| Compound | Space group | System | Theory | Remark | Result |
|---|---|---|---|---|---|
| Ti5Mg4GeO16 | Cm | - | ML-HSE06 | - | predicted energy band gap 4.38 eV |
| Bi12TiO20 | I23 | - | ML-r2SCAN | - | direction-averaged coefficient of linear thermal expansion (CLTE) at 300 K 16.7 10⁻⁶/K |
| a-Zr0.7Al0.3O1.85/SiGe3 insulator-semiconductor interface | - | - | ML-r2SCAN with hybrid band edges | a learned potential made the glass; this method failed a lab check | conduction band offset (barrier for electrons) 2.03 eV |
| CdCu2GeTe2S2 | C2 | Ge-site As | ML-HSE06 | further charges may be stable | (1+/0) charge transition level above the VBM 0.70 eV |
| a-Ge6Te73Se21 | - | - | ML-r2SCAN+rVV10 | a learned potential made the glass | ρ 5.41 g/cc |
| bilayer CdBr2 | - | - | ML-r2SCAN+rVV10 | this method failed a lab check | reversible work of separation per unit interface area 0.185 J m⁻² |
| YLa3NaK3Se8 | P1 | - | ML-HSE06 | - | electronic contribution to the dielectric constant 4.92 |
| C9H16O4 | C2/c | - | ML-r2SCAN | - | B0 11.5 GPa |
| Rb3SbSe4 | P-421c | neutral Se monovacancy, Se-rich | ML-r2SCAN+rVV10 | - | formation energy E_f 1.05 eV |
| a-(SnO2)0.583(In2O3)0.143(ZnO)0.171(BaO)0.103 | - | - | ML-r2SCAN+rVV10 | a learned potential made the glass | formation energy per atom -1.84 eV per atom |
| Au2Ba6NS (010) | P21/c | - | ML-RPBE | - | ΔE_O (RPBE) -1.90 eV |
| film of Bi2Al4O9(100) (Pbam) on BaZrO3(110) (Pm-3m) | - | - | ML-r2SCAN+rVV10 with HSE06 band edges | - | valence band lineup (Bi2Al4O9 measured from BaZrO3) 0.24 eV |
| InMg2LiS4 (001) | I-42m | from the bulk band edges | ML-HSE06 | - | ionization potential 6.76 eV |
| In2P2AuSN | Cmcm | - | ML-r2SCAN | - | predicted energy band gap 0.00 eV |
| C6H20O4Ti | P-1 | - | ML-r2SCAN+rVV10 | - | electron band mass 33 mₑ |
| TaLuPb2O6 | R3 | - | ML-r2SCAN | - | static dielectric constant ε0 66 |
| Nb2ZrB4 | Immm | - | ML-r2SCAN | - | predicted energy band gap 0.00 eV |
| Be18Al3CrO24 | P-31m | - | ML-r2SCAN+U | - | effective mass (holes) 14.6 mₑ |
| Pt12GaCrZn3Hf | C2 | - | ML-r2SCAN | - | formation energy per atom -0.60 eV per atom |
| Lu2SnSb4Pb2O12 | P1 | - | ML-HSE06 | - | electronic contribution to the dielectric constant 4.80 |
| ScInGa3Se6 | P21 | (001) surface | ML-r2SCAN | - | E_ads(O) from r2SCAN 1.04 eV |
| I-42d MgSiAs2(100) on I41/a HfGeO4(001) | - | - | ML-r2SCAN+rVV10 | this method failed a lab check | work of separation (WoS) 0.96 J m⁻² |
| In0.3125Al0.6875As0.875P0.125/Hg0.125Zn0.875S0.25Se0.75 on InP(001) | - | - | ML-HSE06+SOC | this method failed a lab check | valence band lineup (In0.3125Al0.6875As0.875P0.125 measured from Hg0.125Zn0.875S0.25Se0.75) 0.39 eV |
| U2K2S5 | Cmce | - | ML-HSE06 | - | predicted energy band gap 1.87 eV |
| Sn5ZrHfO10 | Pc | - | ML-r2SCAN+rVV10 | - | effective mass (holes) 1.11 mₑ |
| Pm-3n V3Sn(100) on Fd-3m LuIr2(100), fit 3 | - | - | ML-r2SCAN+rVV10 | this method failed a lab check | work of separation (WoS) 4.71 J m⁻² |
| TiZnN2 | P3m1 | Zn and Ti on each other's sites, charge: 0 | ML-r2SCAN | - | close anti-site pair energy 0.62 eV |
| InTe(100) (Fm-3m)/WSe2(0001) (P63/mmc) junction | - | - | ML-r2SCAN+rVV10 | this method failed a lab check | work of separation (WoS) 0.32 J m⁻² |
| RhO2/ZnTe(001) Schottky junction | - | - | ML-r2SCAN | - | specific interfacial energy -1.25 J m⁻² |
| NdHf3S6 | Cmcm | (310) surface | ML-r2SCAN+rVV10 | - | electron work function 3.92 eV |
| Fe3Ca on amorphous Al2O3 | - | - | ML-r2SCAN | a learned potential made the glass; this method failed a lab check | effective workfunction Φ_eff 3.34 eV |
| Ru2FeMn | Imm2 | - | ML-PBEsol | - | ρ(300 K) 37.9 μΩ cm |